Machine-learning estimates, not calculations

[estimated HSE] zirconium oxide (ZrO2) in P42/nmc, interstitial tungsten diffusion, tetragonal, 3+ charge state: migration barrier = 2.4 eV
[ML-estimated HSE] gallium nitride (GaN), Fe_i–Ni_i: Eb (Fe_i^• + Ni_i^× → (Fe_i–Ni_i)^•, energy cost of separating the pair) = 0.39 eV
[surrogate HSE] cadmium telluride (CdTe), I_Te–Sc_Cd: Eb (I_Te^• + Sc_Cd^• → (I_Te–Sc_Cd)^••, energy cost of separating the pair) = -0.28 eV
[ML-predicted HSE] hexagonal GeO2, Ga_O–K_i (remark: shallow levels aren't counted): ε(+1/+2) − Ev = 2.61 eV
[ML-r²SCAN] beryllium oxide (BeO) in P63mc, vacancy-assisted diffusion of substitutional niobium on beryllium sites, wurtzite, 1+ charge state: migration barrier = 2.58 eV
[estimated HSE] α-Al2O3, Ba_Al–Ni_Al (remark: shallow levels aren't counted): ε(-4/-3) − Ev = 7.95 eV
[ML-HSE] β-Si3N4, Ge_Si–Mn_i: Eb (neutral defects, energy cost of separating the pair) = 0.33 eV
[estimated HSE] Si2N2O in Cmc21, C_Si–Re_Si: Eb (C_Si^× + Re_Si^× → (C_Si–Re_Si)^×, energy cost of separating the pair) = 0.65 eV